According to ML-r²SCAN, Hf2Fe2O (I4mm) has an intraband plasma energy at the r2SCAN level of 2.96 eV.
According to ML-r²SCAN+rVV10, bilayer HfNBr (remark: this method failed a lab check) has an interfacial work of separation of 0.254 J m⁻².
At the ML-HSE06+SOC level, InP/In0.8125Ga0.1875As0.8125P0.1875 on GaAs(001) (remark: this method failed a lab check) shows a valence-band edge of InP above that of In0.8125Ga0.1875As0.8125P0.1875 of -0.48 eV.
At the ML-G0W0 with spin-orbit coupling level, Sn3W4S11 (F222) shows an estimated band-gap energy of 1.38 eV.
According to ML-r²SCAN+rVV10, hexagonal niobium nitride (10-11) on top of hexagonal silicon nitride (0001) (remark: this method failed a lab check) has a separation work of 4.13 J m⁻².
According to ML-r²SCAN, Ta6W3Re (P2_1/m) has a plasma energy of 5.45 eV.
According to ML-r²SCAN+U+rVV10, K2Mn(CO3)2·4H2O (P21/c) (at 300 K) has an isotopically pure lattice thermal conductivity of 1.03 W/(m K).
At the ML-r²SCAN level, Sm2Ta2SiGe2O14 (P-1) (remark: without LO-TO splitting) shows a top zone-centre optical mode of 979 cm⁻¹.